Estimates for ideal, clean interfaces

formula, method, remark, interfacial work of separation [J m-2]
Pt₃Sn(111)/Hf-ended aluminium diboride-type HfB₂(0001) interface, ML-predicted r2SCAN+rVV10, "this method has passed no lab check, and failed one on pairs that react", 5.07
Na(110) on top of YScO₃(110), ML-predicted r2SCAN+rVV10, this method failed a lab check: work of separation, 0.75
Ni(111) on SrO(110) (rock salt structure), ML-predicted r2SCAN+rVV10, this method failed a lab check: a work of adhesion's change between two substrates, 1.68
Ce(001)/anti-anatase-type Mo₂N(001) interface, ML-predicted r2SCAN+rVV10, "this method has passed no lab check, and failed one on pairs that react", 3.09
HfRu(110) on top of Zr₃Te(110), ML-predicted r2SCAN+rVV10, -, 3.8
Nb(111) on top of GaP(111)A, ML-predicted r2SCAN+rVV10, this method failed a lab check: work of separation, 3.69
Ta₃B₂(111) on top of CrO₂(101), ML-predicted r2SCAN+rVV10, -, 4.36
Pb(111)/molybdenum disilicide-type WSi₂(110) interface, ML-predicted r2SCAN+rVV10, "this method has passed no lab check, and failed one on pairs that react", 1.53
P63/m Ti3Se4(10-10) on Pnma CoB(110), ML-predicted r2SCAN+rVV10, -, 2.29
CoSn₂(110) on top of Ti₅Al₂C₃(0001), ML-predicted r2SCAN+rVV10, -, 3.49
TmIn₃(100) on top of TaGe₂(101̄0), ML-predicted r2SCAN+rVV10, -, 2.34
TiIr₃(100) on top of Zr₃Te(100), ML-predicted r2SCAN+rVV10, -, 4.84
LaZn₅(0001) on top of Nb₂O₅(100), ML-predicted r2SCAN+rVV10, this method failed a lab check: work of separation, 1.46
Ca₂Pt₃O₈(0001) on top of HfSe₂(0001), ML-predicted r2SCAN+rVV10, -, 0.37
BaNbO₃(111) on top of BaZrO₃(100), ML-predicted r2SCAN+rVV10, this method failed a lab check: work of separation, 1.73
tetragonal MoO₂(001) on top of PdGa(100), ML-predicted r2SCAN+rVV10, -, 1.67
HfW₂(100) on top of Ni₂In₃(0001), ML-predicted r2SCAN+rVV10, -, 3.76
Ta₄AlC₃(0001) on top of CoPt(001), ML-predicted r2SCAN+rVV10, -, 5.73
VB₂(101̄1) on top of Sn(110), ML-predicted r2SCAN+rVV10, -, 1.55
RbTmO₂(0001) on top of KAuO₂(010), ML-predicted r2SCAN+rVV10, -, 0.69
Ru(0001)/olivine-type BeAl₂O₄(100) interface, ML-predicted r2SCAN+rVV10, this method failed a lab check: a work of adhesion's change between two substrates, 1.69
In(110) on top of PbTi₃O₇(101), ML-predicted r2SCAN+rVV10, this method failed a lab check: work of separation, 0.64
Pbcn FeAl3Si2(110) on I4/mmm VNi3(101), ML-predicted r2SCAN+rVV10, -, 4.44
Fm-3m Co(100) on C2/m Zn2V2O7(111), ML-predicted r2SCAN+rVV10, this method failed a lab check: work of separation, 1.58
PtTe₂(0001) on top of Nb₂AlC(0001), ML-predicted r2SCAN+rVV10, -, 2.42
CoSi(110) on top of ZnGeP₂(110), ML-predicted r2SCAN+rVV10, this method failed a lab check: work of separation, 1.65
Fm-3m NbC(100) on Cmcm Hf3AlN(001), ML-predicted r2SCAN+rVV10, -, 3.09
PtS(110) on top of RuSb₂(010), ML-predicted r2SCAN+rVV10, -, 1.26
Cmcm ZrGe2(010) on Pm-3m ScPd3(110), ML-predicted r2SCAN+rVV10, -, 3.45
CaS(100) on top of BaZrO₃(100), ML-predicted r2SCAN+rVV10, -, 1.54
LaRh₂(100) on top of LiBr(100), ML-predicted r2SCAN+rVV10, this method failed a lab check: work of separation, 0.67
W(110) on BiOCl(001) (matlockite structure), ML-predicted r2SCAN+rVV10, this method failed a lab check: a work of adhesion's change between two substrates, 0.6